Machine-learning estimates, not calculations

Task: estimate the surrogate r2SCAN+rVV10 result for cubic silicon(110)/orthorhombic ZrGeTe4(010).
Answer: work of separation W_sep 0.8 J/m²

Task: estimate the surrogate r2SCAN+rVV10 result for chalcopyrite magnesium germanium arsenide (001)/trigonal SrMg2Bi2(0001).
Answer: work of separation W_sep 0.89 J/m²

Task: estimate the surrogate r2SCAN+rVV10 result for tetragonal molybdenum dioxide (100)/cubic iridium(100).
Answer: work of separation W_sep 2.72 J/m²

Q: What does surrogate r2SCAN+rVV10 give for tetragonal molybdenum dioxide (101)/CsCl-type TbZn(111)?
A: The work of separation W_sep is 3.72 J/m².

Task: estimate the surrogate r2SCAN+rVV10 result for a film of platinum(001) on zirconia(210) (polar orthorhombic hafnia type) (remark: this method failed a lab check: a work of adhesion's change between two substrates).
Answer: work of separation W_sep 1.73 J/m²

Q: What does surrogate r2SCAN+rVV10 give for I4/mcm Co2B(101) on R-3m Ba2NF(01-12) (remark: this method failed a lab check: work of separation)?
A: The work of separation W_sep is 0.8 J/m².

Task: estimate the surrogate r2SCAN+rVV10 result for orthorhombic FeAl3Si2(001)/cubic nickel monoaluminide (110).
Answer: work of separation W_sep 2.67 J/m²

Q: What does surrogate r2SCAN+rVV10 give for cubic LaPb3(111)/trigonal Ni2In3(0001)?
A: The work of separation W_sep is 1.44 J/m².

Task: estimate the surrogate r2SCAN+rVV10 result for Nb(110) on VC(001) (rock salt structure) (remark: this method has passed no lab check, and failed one on pairs that react).
Answer: work of separation W_sep 4.19 J/m²

Q: What does surrogate r2SCAN+rVV10 give for tetragonal zirconium silicon selenide (001)/hexagonal YGa2(0001)?
A: The work of separation W_sep is 2 J/m².

Q: What does surrogate r2SCAN+rVV10 give for C15 HfMo2(110)/cubic silicon(110) (remark: this method failed a lab check: work of separation)?
A: The work of separation W_sep is 4.59 J/m².

Task: estimate the surrogate r2SCAN+rVV10 result for cubic gallium phosphide (100)/cubic potassium magnesium fluoride (100).
Answer: work of separation W_sep 0.7 J/m²

Task: estimate the surrogate r2SCAN+rVV10 result for orthorhombic indium monosulfide (100)/trigonal CaCd2Sb2(0001).
Answer: work of separation W_sep 0.44 J/m²

Q: What does surrogate r2SCAN+rVV10 give for C15 YPt2(111)/hexagonal titanium(0001)?
A: The work of separation W_sep is 4.83 J/m².

Q: What does surrogate r2SCAN+rVV10 give for Pnma Ni2Si(100) on Fdd2 Y3Ge5(010)?
A: The work of separation W_sep is 2.83 J/m².

Task: estimate the surrogate r2SCAN+rVV10 result for hexagonal Ru2B3(10-10)/orthorhombic Pd2B(010).
Answer: work of separation W_sep 3.32 J/m²